Cu diffusing interstitially in Cu2Hf7O16 (R-3) (ion charge: 2, path: the easiest) was studied in ML-r2SCAN on a learned potential's paths, where its migration barrier equals 0.90 eV.

Within ML-r2SCAN+U on a learned potential's paths, S diffusing interstitially in SrNiS2 (Cmcm) (ion charge: -2, path: the easiest) is found to have a migration barrier of 0.73 eV.

Within ML-r2SCAN on a learned potential's paths, Sr migration by the vacancy mechanism in Sr2CuO3 (Immm) (charge: 2, path: the easiest) is found to have a migration barrier of 1.46 eV.

Ir diffusing interstitially in LiIrIn2 (Fm-3m) (path: the easiest) was studied in ML-r2SCAN on a learned potential's paths, where its migration barrier equals 0.80 eV.

Within ML-r2SCAN on a learned potential's paths, Be vacancy hopping in LiHfBe4Ni7W (P1) (path: the easiest) is found to have a migration barrier of 1.52 eV.

O vacancy hopping in Gd2O3 (P3121) (ion charge: -2, path: the easiest) was studied in ML-HSE06 on a learned potential's paths, where its migration barrier equals 0.48 eV.

Within ML-r2SCAN+rVV10 on a learned potential's paths, Ga vacancy hopping in GaSbSeS2 (Cmc21) (ion charge: 2, path: the easiest) is found to have a migration barrier of 1.00 eV.

Within ML-r2SCAN on a learned potential's paths, Cu migration by the interstitial mechanism in Cu3Ga (Pm-3m) (path: the easiest) is found to have a migration barrier of 0.03 eV.

Within ML-r2SCAN on a learned potential's paths, Si migration by the vacancy mechanism in V12MnSi3 (R-3m) (path: the easiest) is found to have a migration barrier of 1.88 eV.

Within ML-HSE06 on a learned potential's paths, Ba vacancy hopping in BaNi2Fe(PO4)3 (C2) (ion charge: 2, path: the easiest) is found to have a migration barrier of 1.64 eV.

Within ML-r2SCAN on a learned potential's paths, B vacancy hopping in FeB (Cmcm) (path: the easiest) is found to have a migration barrier of 0.72 eV.

Within ML-HSE06 on a learned potential's paths, Ag vacancy hopping in AgGa3P2Te2 (P-4m2) (ion charge: 1, path: the easiest) is found to have a migration barrier of 0.43 eV.